Surrogate-model predictions

We ran estimated DFT-HSE06 on an As–Mg defect pair (As_Ga–Mg_Ga) in β-Ga2O3 (remark: shallow levels aren't counted) and found that its transition level above valence band (+1/-1) is 3.33 eV.
We ran ML-estimated DFT-r2SCAN on migration of the Ge interstitial in corundum Al2O3 [R-3c, no. 167] (+2 charge state) and found that its migration barrier is 2.33 eV.
We ran ML-DFT-HSE06 on Cd on Zr's site next to a vacancy of Si in ZrSiO4 [I41/amd] (remark: shallow levels aren't counted) and found that its transition level below conduction band (+1/0) is 6.23 eV.
When a Be–H defect pair (Be_Zr–H_i) in monoclinic O2Zr is calculated with surrogate DFT-HSE06 (remark: shallow levels aren't counted), the transition level above valence band (-1/-3) is 4.67 eV.
When a C–Fe defect pair (C_O–Fe_Sn) in cassiterite (O2Sn) is calculated with ML-predicted DFT-HSE06, the binding energy (positive if they attract) (Fermi level at the conduction band's bottom) is 0.33 eV.
We ran ML-predicted DFT-r2SCAN on vacancy-assisted diffusion of substitutional Zr on Si sites in 3C-CSi [F-43m, no. 216] (+2 charge state) and found that its migration barrier is 6.04 eV.
We ran ML-DFT-HSE06 on a Ca–Cu defect pair (Ca_B–Cu_i) in cubic AsB [F-43m, no. 216] (remark: shallow levels aren't counted) and found that its transition level above valence band (+1/0) is 0.18 eV.
We ran estimated DFT-HSE06 on a Na–vacancy defect pair (Na_Hf–V_Zr) in ordered Hf0.5Zr0.5O2 [Pc, no. 7] (ordered alloy phase) and found that its binding energy (positive if they attract) (between neutral defects) is 1.46 eV.
When Zn migration by the vacancy mechanism in Si [Fd-3m] (diamond-cubic, on Si's site, paired with a vacancy of Si, charge +2) is calculated with estimated DFT-r2SCAN, the migration barrier is 1.26 eV.
When La on B's site next to interstitial K in BN [F-43m] is calculated with surrogate DFT-HSE06, the binding energy (positive if they attract) (between neutral defects) is 0.5 eV.
We ran ML-DFT-HSE06 on a Cr–O defect pair (Cr_i–O_i) in diamond-cubic Ge [Fd-3m, no. 227] (remark: shallow levels aren't counted) and found that its transition level above valence band (+2/+1) is 0.15 eV.
When a P–Sr defect pair (P_Si–Sr_Si) in β-N4Si3 [P6_3/m, no. 176] is calculated with ML-estimated DFT-HSE06, the binding energy (positive if they attract) (between neutral defects) is 4.54 eV.